Estimates, from a fitted model

For each compound: ML-estimated band gap [electron volts]; ML-estimated formation enthalpy [eV/atom]
Co0.01Cu0.99O is 1.46 -0.79
monoclinic YbSm2CrO6 (No. 14) is 2.55 -3.49
Zr0.92Ti0.08O2 (P42/nmc) is 4.54 -3.72
BaCa2SeO6 is 4.05 -2.53
Sr3Sn1.59Bi1.41Se8 is 1.21 -1.15
KLaSe4 is 1.76 -1.40
Mg0.06SZn0.94 is 3.65 -1.09
SnSi0.25Ge0.75Te3 is 0.30 -0.21
Y2ClIO2 is 4.99 -3.26
Ca3Cu2(FO2)2 is 1.65 -2.62
Ba1.724Pb0.04H2.529I is 2.80 -1.08
CsGaTe3 is 1.23 -0.67
DyV2Fe6BiO17 is 1.73 -2.06
Hg0.5Mg0.5S is 2.49 -0.93
Sb2Br4O13 is 3.96 -0.39
K0.3Cs0.7ClO3 is 7.70 -0.85
BaBiBrO2 is 3.48 -2.12
Rb2Cd3Sn2S8 is 2.56 -0.86
NaV2PS10 is 1.44 -0.67
SrAuS2F is 1.97 -1.64
Mn2Mo3S8 is 1.21 -0.93
AgGaSnS4 is 2.35 -0.60
Dy2HfS5 is 1.46 -2.13
CuCSI0.01N0.5O0.5 is 3.36 -0.15